Surrogate-model predictions

the cubic RbCl(100)/cubic Mg3NF3(100) interface was studied in estimated r2SCAN+rVV10, where its interface separation energy equals 0.39 J m⁻². the cubic TiN(100)/trigonal La2O2S(0001) interface was studied in estimated r2SCAN+rVV10 (remark: this method failed a lab check: work of separation), where its interface separation energy equals 0.88 J m⁻². Within estimated r2SCAN+rVV10, the CsCl-type TbMg(111)/B2 TmTl(111) interface is found to have an interface separation energy of 2.92 J m⁻². the trigonal Sb2Te(0001)/cubic ZrRh3(110) interface was studied in estimated r2SCAN+rVV10, where its interface separation energy equals 2.94 J m⁻². Within estimated r2SCAN+rVV10, F-43m TiCoSb(110) on Pnma CaSnO3(010) is found to have an interface separation energy of 2.2 J m⁻². Within estimated r2SCAN+rVV10, the cubic LaPd3(100)/face-centered cubic Al(100) interface is found to have an interface separation energy of 3.84 J m⁻². Within estimated r2SCAN+rVV10, P63/mmc Cr2AlC(0001) on Fm-3m Cs2PbCl6(110) (remark: this method failed a lab check: work of separation) is found to have an interface separation energy of 1.92 J m⁻². Pm-3m SrTiO3(100) on Cmc21 Bi2SiO5(100) was studied in estimated r2SCAN+rVV10, where its interface separation energy equals 1.9 J m⁻². Within estimated r2SCAN+rVV10, the B2 PrHg(111)/cubic ScPt(111) interface is found to have an interface separation energy of 2.66 J m⁻². the hexagonal Pt2Si3(0001)/hexagonal LiPd(0001) interface was studied in estimated r2SCAN+rVV10, where its interface separation energy equals 3.12 J m⁻². Within estimated r2SCAN+rVV10, the orthorhombic Pd7Se4(100)/cubic RbCl(100) interface (remark: this method failed a lab check: work of separation) is found to have an interface separation energy of 0.5 J m⁻². Within estimated r2SCAN+rVV10, the rhombohedral Sr2NBr(0001)/monoclinic BiO2(111) interface is found to have an interface separation energy of 0.8 J m⁻². Within estimated r2SCAN+rVV10, Fm-3m Pt(100) on P-3m1 PtSe2(0001) is found to have an interface separation energy of 1.82 J m⁻². the orthorhombic Sc2Se3(001)/rhombohedral CaCN2(11-20) interface was studied in estimated r2SCAN+rVV10, where its interface separation energy equals 0.66 J m⁻². Within estimated r2SCAN+rVV10, P213 PtAl(110) on Pbcn Mo2C(010) is found to have an interface separation energy of 3.63 J m⁻². the rhombohedral Ni3S2(01-12)/GdFeO3-type SrRuO3(100) interface was studied in estimated r2SCAN+rVV10, where its interface separation energy equals 2.45 J m⁻². the pyrite CuS2(100)/orthorhombic PdSe2(001) interface was studied in estimated r2SCAN+rVV10 (remark: this method failed a lab check: work of separation), where its interface separation energy equals 0.44 J m⁻². the NaCl-type PaAs(100)/cubic VN(100) interface was studied in estimated r2SCAN+rVV10, where its interface separation energy equals 1.81 J m⁻². the face-centered cubic Pt(110)/rhombohedral Ge4As2Te7(0001) interface was studied in estimated r2SCAN+rVV10 (remark: this method failed a lab check: work of separation), where its interface separation energy equals 2.17 J m⁻². the tetragonal Mn2Au(110)/rhombohedral AlF3(10-11) interface was studied in estimated r2SCAN+rVV10 (remark: this method failed a lab check: work of separation), where its interface separation energy equals 0.85 J m⁻². Within estimated r2SCAN+rVV10, the hexagonal Ti(0001)/Cu3Au-type HfIr3(100) interface is found to have an interface separation energy of 6.87 J m⁻². the rhombohedral BaSnF6(11-20)/rhombohedral Ga2O3(0001) interface was studied in estimated r2SCAN+rVV10, where its interface separation energy equals 0.51 J m⁻². the LiAlO2(100)/Sc(0001) interface was studied in estimated r2SCAN+rVV10 (remark: this method failed a lab check: a work of adhesion's change between two substrates), where its work of interfacial separation per unit area equals 1.04 J m⁻². the orthorhombic V3B4(001)/cubic SiC2N4(100) interface was studied in estimated r2SCAN+rVV10 (remark: this method failed a lab check: work of separation), where its interface separation energy equals 2.53 J m⁻².